Machine-learning estimates, not calculations

Within estimated r²SCAN+rVV10, tetragonal TaO2(110) on top of β-W(100) is found to have a work of interfacial separation of 2.69 J/m2.

cubic MnSe(100) on top of monoclinic LaTaO4(100) was studied in estimated r²SCAN+rVV10, where its work of interfacial separation equals 1.03 J/m2.

Within estimated r²SCAN+rVV10, Pm-3m TiRe(111) on Fm-3m Pt(111) is found to have a work of interfacial separation of 5.5 J/m2.

Within estimated r²SCAN+rVV10, P63/mmc La(0001) on R-3m CuAlO2(11-20) (remark: this method failed a lab check: work of separation) is found to have a work of interfacial separation of 1.61 J/m2.

Within estimated r²SCAN+rVV10, Fm-3m ScS(100) on Fm-3m Pb(111) is found to have a work of interfacial separation of 0.63 J/m2.

cubic LaCd(111) on top of cubic SrTl(100) was studied in estimated r²SCAN+rVV10, where its work of interfacial separation equals 1.8 J/m2.

Within estimated r²SCAN+rVV10, hexagonal LaGa2(0001) on top of cubic ZrO2(111) (remark: this method failed a lab check: work of separation) is found to have a work of interfacial separation of 1.35 J/m2.

Within estimated r²SCAN+rVV10, P63/mmc Ta2GaC(0001) on Fd-3m LaNi2(110) is found to have a work of interfacial separation of 4.1 J/m2.

Within estimated r²SCAN+rVV10, α-MoGe2(001) on top of cubic Fe(110) is found to have a work of interfacial separation of 3.9 J/m2.

cubic DyH2(111) on top of cubic GaN(111)A was studied in estimated r²SCAN+rVV10 (remark: this method failed a lab check: work of separation), where its work of interfacial separation equals 2.47 J/m2.

Within estimated r²SCAN+rVV10, I4/m Ti4O5(101) on Pm-3m TiRe(111) is found to have a work of interfacial separation of 4.63 J/m2.

Within estimated r²SCAN+rVV10, P63/mmc Ti(10-10) on Fm-3m Au(100) is found to have a work of interfacial separation of 4.18 J/m2.

CsCl-type TbZn(110) on top of hexagonal Hf(10-11) was studied in estimated r²SCAN+rVV10, where its work of interfacial separation equals 2.78 J/m2.

tetragonal CoPt(001) on top of L12 NbRh3(111) was studied in estimated r²SCAN+rVV10, where its work of interfacial separation equals 4.54 J/m2.

rhombohedral NaInS2(10-14) on top of PbFCl-type NdSF(001) was studied in estimated r²SCAN+rVV10, where its work of interfacial separation equals 0.91 J/m2.

Within estimated r²SCAN+rVV10, rhombohedral Ni3C(11-23) on top of L10 NbIr(100) is found to have a work of interfacial separation of 4.68 J/m2.